Machine-learning estimates, not calculations

Crystal  Functional  Remark  W_sep [J/m^2]
NiMnSb(110) deposited on CsGeI₃(112̄0)  surrogate r2SCAN+rVV10  this method failed a lab check: work of separation  1
cubic NbN(100) deposited on Bi₂GeTe₄(0001)  surrogate r2SCAN+rVV10  this method failed a lab check: work of separation  0.81
P42/nmc Nb4O5(201) on Fm-3m Co(111)  surrogate r2SCAN+rVV10  -  2.67
NiB(010) deposited on Cu₂GeTe₃(010)  surrogate r2SCAN+rVV10  -  1.17
P6/mmm LaGa2(10-12) on Im-3m Mo(100)  surrogate r2SCAN+rVV10  -  3.78
P-3m1 PtSe2(0001) on P-6m2 ZrTe(11-20)  surrogate r2SCAN+rVV10  -  1.04
LaCd(110) deposited on In(110)  surrogate r2SCAN+rVV10  -  1.74
TiAlN₂(001) [rock salt (100)] deposited on TiAl₃(112)  surrogate r2SCAN+rVV10  -  2.16
cubic NbN(100) deposited on Hf(101̄1)  surrogate r2SCAN+rVV10  -  3.86
Fe(110) on a tetragonal zirconia-type ZrO₂(101) substrate  surrogate r2SCAN+rVV10  this method failed a lab check: a work of adhesion's change between two substrates  1.78
MgSc₂S₄(100) deposited on RbNdO₂(101̄4)  surrogate r2SCAN+rVV10  -  1.1
Y₂C₃(100) deposited on InGaP₂(112) [zincblende (110)]  surrogate r2SCAN+rVV10  this method failed a lab check: work of separation  1.5
CuSe₂(001) deposited on MgCN₂(011̄2)  surrogate r2SCAN+rVV10  this method failed a lab check: work of separation  0.41
P-31c Ti6O(0001) on Pm-3m MgAu(110)  surrogate r2SCAN+rVV10  -  3.08
orthorhombic CaSnO₃(100) deposited on YScO₃(100)  surrogate r2SCAN+rVV10  -  3.41
TiC(100) deposited on NdMg₂(100)  surrogate r2SCAN+rVV10  -  2.17